# Surrogate-model predictions for materials that may not exist (not simulated directly)

Crystal  Method  Remark  Young's modulus [GPa]
Y0.54Zr0.27Te0.19Ox glass  ML-r2SCAN+rVV10  a learned potential made the glass  100